Within ML-DFT-r2SCAN, BP (110) covered by AuIn₂ is found to have an interface energy of 1.8 J/m².
Within ML-r2SCAN+rVV10 with HSE06 band edges, a KCl (110) (Fm-3m)/Y₂O₃ (110) (Ia-3) heterostructure is found to have a valence offset (film less substrate) of -1.1 eV.
a WP₂ (111) (Cmc2₁)/BeF₂ (10-11) (P3₁21) stack was studied in ML-r2SCAN+rVV10 with HSE06 band edges (remark: this method failed a lab check), where its electron barrier equals 3.9 eV.
a SrOs₃RhB₄(110) slab (P2) was studied in ML-DFT-r2SCAN, where its work function equals 2.7 eV.
SrLaCuS₃ (Pnma) was studied in ML-DFT-r2SCAN, where its hole mass equals 1.8 m_e.
amorphous Ta48Zr44Mo8 oxide was studied in ML-r2SCAN with HSE06's shift (remark: a learned potential made the glass; this method failed a lab check), where its predicted Tauc gap equals 4.4 eV.
Within ML-DFT-r2SCAN, a CoSi₃H₄C₃O₃(10-1) slab (P2₁/c) is found to have an ionization potential of 4.6 eV.
Within ML-r2SCAN+rVV10 with HSE06 band edges, a Ti₂AlN (0001) (P6₃/mmc)/InPS₄ (100) (I-4) stack (remark: this method failed a lab check) is found to have an electron barrier of 1.8 eV.
Within ML-DFT-r2SCAN, a Rb₃P₄OI₆F₇(010) slab (P1) is found to have a surface energy of 0.1 J/m².
Within ML-DFT-r2SCAN, YWC₂ (Pnma) is found to have a bulk modulus of 216 GPa.
Within ML-r2SCAN+rVV10, C₆H₆AgClN₄O₄ (P-1) is found to have a bulk modulus of 22 GPa.
Within ML-DFT-r2SCAN, MgPd₆Ga (Cmmm) is found to have a plasma frequency of 4.6 eV.
Within ML-r2SCAN+rVV10, a vanadium tetrasulfide(10-1) slab (C2/c) (from the bulk band edges) is found to have an ionization potential of 5.2 eV.
Within ML-r2SCAN+rVV10, TaN (100)/single-layer MoS₂ is found to have a unrelaxed work of separation of 1.6 J/m².
ZrCr₈Pt₂Rh₇W₂ (F-43m) was studied in ML-r2SCAN, quasi-harmonic to first order, where its mean linear thermal expansion at 300 K by r2SCAN equals 9 10⁻⁶/K.
Fe₂SiAs (P-3m1) was studied in ML-optB86b-vdW, where its formation energy equals -0.2 eV per atom.
a-ZrO₂ with a crystalline Mo₃ZrN₄ overlayer, with 2 interfacial O atoms per nm² was studied in ML-DFT-r2SCAN (remark: a learned potential made the glass; this method failed a lab check), where its effective work function equals 4.2 eV.
CaAg₂CoF₆ (P321) was studied in ML-r2SCAN+U (remark: without LO-TO splitting), where its highest zone-center phonon frequency equals 451 cm⁻¹.
Nd₆AgS₈ (Fm-3m) was studied in ML-DFT-r2SCAN, where its resistivity at 300 K equals 49 μΩ cm.
Within ML-DFT-r2SCAN, dinickel germanide (Pmmn) is found to have a bulk modulus of 188 GPa.
Within ML-r2SCAN+rVV10 with HSE06 band edges, F-43m TiPtSn(110) on Imma Zn2SnO4(100) [spinel (110)], fit 2 is found to have a valence offset (film less substrate) of 2.3 eV.
monolayer SnO on Ni(111) was studied in ML-r2SCAN+rVV10 with HSE06 band edges (remark: this method failed a lab check), where its electron barrier equals 1.7 eV.
Within ML-r2SCAN+rVV10, BeGaSiAs₃ (P1) is found to have a predicted band gap of 1.2 eV.
Within ML-DFT-r2SCAN, a CaIr₂In₂(100) slab (I4/mmm) is found to have a work function of 4.0 eV.